Learned estimates of DFT results (not first-principles results):

With ML-DFT (r2SCAN), we obtain for orthorhombic HgNa₂F₆ (space group Pnnm) a cohesive energy with SOC of 2.9 eV/atom.

With ML-DFT (r2SCAN), we obtain for BaW2TeO9 (space group P21) an average LO phonon energy of 50 meV.